Estimates from a network trained on simulations (not simulated directly)

We ran ML-r2SCAN shifted to the HSE06 gap on GeF3 (space group P42/mcm) and found that its zero-frequency electronic birefringence Δn(0) is 0.0140. When monoclinic Rb2PtO3 (space group #15) is calculated with ML-r2SCAN shifted to the HSE06 gap, the zero-frequency electronic birefringence Δn(0) is 0.60. When Ba7Ta3O15 (space group P1) is calculated with ML-r2SCAN shifted to the HSE06 gap, the zero-frequency electronic birefringence Δn(0) is 0.102. We ran ML-r2SCAN+rVV10 shifted to the HSE06 gap on Rb2MnCl4F2 (space group C2/m) and found that its zero-frequency electronic birefringence Δn(0) is 0.241. When triclinic C30H35V3B4 (space group #1) is calculated with ML-r2SCAN+rVV10 shifted to the HSE06 gap, the zero-frequency electronic birefringence Δn(0) is 0.144. We ran ML-r2SCAN shifted to the HSE06 gap on monoclinic CsNpAgO2F4 (space group #12) and found that its zero-frequency electronic birefringence Δn(0) is 0.225. We ran ML-r2SCAN+U shifted to the HSE06 gap on tetragonal Li2AlCoRu2O8 (space group #139) and found that its zero-frequency electronic birefringence Δn(0) is 0.164. When monoclinic CaZn2CdO4 (space group #15) is calculated with ML-r2SCAN+rVV10 shifted to the HSE06 gap, the zero-frequency electronic birefringence Δn(0) is 0.0256. We ran ML-r2SCAN+rVV10 shifted to the HSE06 gap on triclinic C13H17La3OSe (space group #2) and found that its zero-frequency electronic birefringence Δn(0) is 0.135. We ran ML-r2SCAN+rVV10 shifted to the HSE06 gap on triclinic C26H20N4O18Sm2 (space group #2) and found that its zero-frequency electronic birefringence Δn(0) is 0.34. When orthorhombic Ca5GeSb2 (space group #62) is calculated with ML-r2SCAN+rVV10 shifted to the HSE06 gap, the zero-frequency electronic birefringence Δn(0) is 0.128. We ran ML-r2SCAN shifted to the HSE06 gap on monoclinic K2Mg2TeO6 (space group #12) and found that its zero-frequency electronic birefringence Δn(0) is 0.039. We ran ML-r2SCAN+rVV10 shifted to the HSE06 gap on triclinic Si10H8Br2O2S (space group #2) and found that its zero-frequency electronic birefringence Δn(0) is 0.233. When triclinic Y6GeWSeS14 (space group #1) is calculated with ML-r2SCAN+rVV10 shifted to the HSE06 gap, the zero-frequency electronic birefringence Δn(0) is 0.091. When trigonal C2H9I2N5 (space group #151) is calculated with ML-r2SCAN+rVV10 shifted to the HSE06 gap, the zero-frequency electronic birefringence Δn(0) is 0.272. When triclinic Cs2Mg4MnCuS4 (space group #2) is calculated with ML-r2SCAN+rVV10 shifted to the HSE06 gap, the zero-frequency electronic birefringence Δn(0) is 0.085. We ran ML-r2SCAN+rVV10 shifted to the HSE06 gap on monoclinic S14H10F2N2 (space group #6) and found that its zero-frequency electronic birefringence Δn(0) is 0.271. We ran ML-r2SCAN shifted to the HSE06 gap on monoclinic Ba2CaTeO6 (space group #14) and found that its zero-frequency electronic birefringence Δn(0) is 0.0061. When triclinic Cs3CrFe2WBr14 (space group #2) is calculated with ML-r2SCAN+U+rVV10 shifted to the HSE06 gap, the zero-frequency electronic birefringence Δn(0) is 0.056. When monoclinic Sm2SiO4S (space group #14) is calculated with ML-r2SCAN shifted to the HSE06 gap, the zero-frequency electronic birefringence Δn(0) is 0.034. When Ba2Ag2TeSeF2 (space group P4mm) is calculated with ML-r2SCAN shifted to the HSE06 gap, the zero-frequency electronic birefringence Δn(0) is 0.061. When tetragonal Cs2Li2ZnCuO4 (space group #119) is calculated with ML-r2SCAN shifted to the HSE06 gap, the zero-frequency electronic birefringence Δn(0) is 0.101. When rhombohedral CsTlBr2 (space group #166) is calculated with ML-r2SCAN+rVV10 shifted to the HSE06 gap, the zero-frequency electronic birefringence Δn(0) is 0.0143. When triclinic Ag2TiTeSe2 (space group #2) is calculated with ML-r2SCAN+rVV10 shifted to the HSE06 gap, the zero-frequency electronic birefringence Δn(0) is 0.49.